A fitted model's guesses (not first-principles results):

According to ML-r²SCAN+rVV10, C12K18BrTa4O3Sb [P-1] has a predicted E_gap of 1.34 eV. At the ML-r²SCAN with HSE06's shift level, amorphous K0.27Te0.15S0.58 (remark: a learned potential made the glass; this method failed a lab check) shows a predicted E_Tauc of 1.76 eV. According to ML-r²SCAN+U+rVV10, monoclinic Cs2CrVBr6 [C2/m] has a formation energy from the elements of -1.53 eV atom⁻¹. According to ML-DFT-r2SCAN, trigonal La4Y2Mn2Al2Si5Ge [P3m1] has a bulk modulus of 75 GPa. According to ML-DFT-r2SCAN, a LaSi/a-Al2O3 stack, interfacial oxygen 4.5 nm⁻² (remark: a learned potential made the glass; this method failed a lab check) has an effective work function of 3.33 eV. According to ML-DFT-r2SCAN, rhombohedral Sc4Cu2AgNb [R-3m] has a plasma frequency ω_p of 3.56 eV. According to ML-DFT-r2SCAN, cubic Rh6Al2B [Fm-3m] has a plasma frequency ω_p of 4.97 eV. At the ML-r²SCAN with HSE06 band edges level, La on Sr's site in Sr3WN4 [Pmn21] (remark: further charges may be stable) shows a (0/+) thermodynamic transition level above the valence band edge of 2.86 eV. According to ML-r²SCAN with HSE06 band edges, PtSn2 in contact with AlGaSb2(001) (remark: this method failed a lab check) has a barrier height Φ_Bn of 0.50 eV. According to ML-DFT-r2SCAN, cubic MnCoPtAl (100) [F-43m] has a WF of 4.25 eV. At the ML-DFT-HSE06 level, amorphous Sb46Si16Te38 (remark: a learned potential made the glass) shows a predicted electronic band gap ignoring tail states of 1.28 eV. At the ML-r²SCAN+rVV10 with HSE06 band edges level, Ag(001) on BaO-ended BaZrO3(001) (cubic perovskite structure) shows a barrier height Φ_Bn of 2.17 eV.